Estimates, from a fitted model

Columns: ML-estimated band gap E_g [eV]; ML-estimated volume per atom [Å³]; ML-estimated formation enthalpy [eV/atom]; ML-estimated hardness H [GPa]; ML-estimated modulus of compression [GPa]
Sn0.8Ca0.2S: 1.20, 24.3, -0.8, 1.20, 43.4
TlInTe1.8Se0.2: 0.83, 31.9, -0.41, 0.98, 20.9
Ca4RbGe3S10Br: 2.94, 25.1, -1.5, 2.41, 36.2
CsGeTaSe5: 1.36, 29.6, -0.8, 1.76, 20.7
BaS1.8O0.2: 2.42, 27.7, -1.8, 2.10, 42.5
In0.64Sb1.36Se0.006: 0.38, 28.9, -0.08, 1.75, 41.8
BaCaLa2O5: 4.85, 16.86, -3.5, 5.8, 100
Cs2CoPdF8: 2.15, 17.23, -2.3, 2.64, 33.9
MgCl0.06Br1.94: 6.27, 26.7, -1.8, 0.67, 21.4
CoLa2Se4: 0.99, 24.5, -1.7, 2.77, 65
Cs2Cd0.2Hg5.8S7: 1.64, 27.6, -0.54, 0.83, 36.8
BaInCu0.9Ag0.1Se3: 1.79, 26.8, -1.2, 1.85, 42.3
Li3Ta0.25Nb0.75O4: 4.39, 9.31, -2.7, 5.00, 97
Mn0.87Zn0.13WN2: 1.11, 10.51, -0.52, 13.3, 229
Mg2.25Cu0.75Cr2Si3O12: 2.95, 9.98, -2.8, 15.0, 164
CaZnCuWO6: 2.40, 11.36, -2.1, 7.2, 135
LiIn0.94Sn0.06O2: 4.09, 10.96, -2.0, 4.50, 107
CuHg0.8Ca0.2O2: 1.41, 12.93, -0.9, 3.91, 100
CsBiCl4: 3.46, 33.0, -1.5, 0.495, 13.6
GeInTe: 0.70, 29.9, -0.28, 2.11, 31.4
ZrS0.26Se1.74: 1.10, 24.7, -1.5, 1.93, 37.3
InAs0.33P0.67: 1.06, 26.1, -0.35, 4.40, 65
ZnSc2S2.97Se1.03: 1.87, 21.4, -1.8, 3.68, 79
SrNiP0.02Se0.98O: 0.87, 18.88, -1.7, 3.42, 55